1. C4H12CuI10O2 [P21/c]: ML-HSE06 estimated E_gap 1.3 eV
2. cubic RuGe [P2_13, #198]: ML-DD-r²SCANH with spin-orbit coupling estimated E_gap 0.4 eV
3. Ag5F8 [C2/m]: ML-HSE06 estimated E_gap 0.6 eV
4. cubic Ba3SnO [Pm-3m, #221]: ML-HSE06 estimated E_gap 0.0 eV
5. orthorhombic RbHgScTe3 [Cmcm, #63]: ML-HSE06 estimated E_gap 1.4 eV
6. tetragonal Cr2GeCAs4 [I-42m, #121]: ML-HSE06+D3 estimated E_gap 0.0 eV
7. tetragonal GeB7 [I-42m, #121]: ML-HSE06+D3 estimated E_gap 2.4 eV
8. monoclinic Li2SnO3 [C2/c, #15]: an ML model of an optimally tuned hybrid estimated E_gap 6.1 eV
9. orthorhombic K2AgTaS4 [Fddd, #70]: ML-HSE06 estimated E_gap 3.4 eV
10. Nd2Al9BC9 [P1]: ML-HSE06 (remark: 4f levels left out) estimated E_gap 0.9 eV
11. monoclinic P4Se3 [P2_1/m, #11]: ML-HSE06 estimated E_gap 2.6 eV
12. orthorhombic Fr7Pu4Ti2Cl22 [Pca2_1, #29]: ML-HSE06 estimated E_gap 1.5 eV
13. monoclinic Ac2HI2BrCl2 [P2_1/c, #14]: ML-HSE06 estimated E_gap 4.7 eV
14. cubic RbCaTlGe [F-43m, #216]: ML-HSE06 estimated E_gap 0.7 eV
15. ThHf2SiO8 [I-42m]: ML-HSE06 estimated E_gap 6.3 eV
16. NTe2O7 [Pnma]: ML-HSE06 estimated E_gap 0.0 eV